Machine-learning estimates for possibly hypothetical materials (not simulated directly)

According to ML-r²SCAN+rVV10, C8H9N3O3 (space group Pnnm) has a mean electron mass of 5.4 electron masses.

At the ML-DFT-r2SCAN level, SnGaLaLiF9 (space group Pmm2) shows a mean electron mass of 1.70 electron masses.

According to ML-r²SCAN+U+rVV10, CoV4O10 (space group Pmm2) has a mean electron mass of 5.1 electron masses.

At the ML-r²SCAN+U level, RuCoLaRaO6 (space group I-4) shows a mean electron mass of 3.7 electron masses.

At the ML-r²SCAN+rVV10 level, Cs4Ta4At2Pd2O15 (space group I4/mmm) shows a mean electron mass of 0.47 electron masses.

At the ML-r²SCAN+U level, FeMg3NaO6 (space group R-3c) shows a mean electron mass of 4.1 electron masses.

At the ML-r²SCAN+rVV10 level, ClI (space group P42/ncm) shows a mean electron mass of 1.42 electron masses.

At the ML-DFT-r2SCAN level, Ag3FeC6O6 (space group P-31m) shows a mean electron mass of 3.1 electron masses.

According to ML-r²SCAN+U+rVV10, H3OCdAs2F13 (space group Pnma) has a mean electron mass of 0.73 electron masses.

According to ML-r²SCAN+rVV10, MgGeI4 (space group C2/m) has a mean electron mass of 0.43 electron masses.

According to ML-DFT-r2SCAN, Zr12O23 (space group P1) has a mean electron mass of 5.6 electron masses.

According to ML-r²SCAN+rVV10, Ag4Sr2Br7Cl (space group C2/m) has a mean electron mass of 0.35 electron masses.

According to ML-DFT-r2SCAN, Sr7B4AsRhO18 (space group Pm) has a mean electron mass of 14.2 electron masses.

According to ML-DFT-r2SCAN, AlLu7NdRb7O17 (space group P6_3/mmc) has a mean electron mass of 0.62 electron masses.

According to ML-HSE06 with spin-orbit coupling where it matters, over all directions, Hf3PbO8 (space group P2) (carriers: both) has a mean electron mass of 0.89 electron masses.

According to ML-r²SCAN+U, Mn3Cd4Sn6BO19 (space group Amm2) has a mean electron mass of 0.34 electron masses.